AgLiGa2O4 (P-6m2), at T = 300 K by ML-DFT-r2SCAN → frequency below which heat is carried (90%) 248 cm-1
Cu2ScBO4 (P-3m1), at T = 300 K by ML-DFT-r2SCAN → frequency below which heat is carried (90%) 272 cm-1
AgFe(SO4)2 (C2/m), at T = 300 K by ML-r²SCAN+U → frequency below which heat is carried (90%) 331 cm-1
ordered KNa0.5Li0.5Mo3Se4 (P-1), at T = 300 K by ML-DFT-r2SCAN → frequency below which heat is carried (90%) 105 cm-1
YPO4 (I4_1/amd), at T = 300 K by ML-DFT-r2SCAN → frequency below which heat is carried (90%) 199 cm-1
SiP2 (Pbam), at T = 300 K by ML-r²SCAN+rVV10 → frequency below which heat is carried (90%) 196 cm-1
Ca2SbH (P4/nmm), at T = 300 K by ML-DFT-r2SCAN → frequency below which heat is carried (90%) 157 cm-1
CoAu2F9 (P2_1), at T = 300 K by ML-DFT-r2SCAN → frequency below which heat is carried (90%) 122 cm-1
RhSbTe (P2_13), at T = 300 K by ML-DFT-r2SCAN → frequency below which heat is carried (90%) 124 cm-1
SmInS3 (Pna2_1), at T = 300 K by ML-DFT-r2SCAN → frequency below which heat is carried (90%) 114 cm-1
Na2WSe3 (P2_1/c), at T = 300 K by ML-DFT-r2SCAN → frequency below which heat is carried (90%) 102 cm-1
Ca3V2H2O5 (Immm), at 300 K by ML-DFT-r2SCAN → frequency below which heat is carried (90%) 293 cm-1
K2GeAs2S6 (P-3), at T = 300 K by ML-r²SCAN+rVV10 → frequency below which heat is carried (90%) 135 cm-1
Ho2NiAl4O10 (P2_1/m), at T = 300 K by ML-r²SCAN+U → frequency below which heat is carried (90%) 253 cm-1
ZnGa2GeAs4 (I-42m), at T = 300 K by ML-DFT-r2SCAN → frequency below which heat is carried (90%) 110 cm-1
Ba5Al2Mn2N8 (Pbcn), at T = 300 K by ML-DFT-r2SCAN → frequency below which heat is carried (90%) 183 cm-1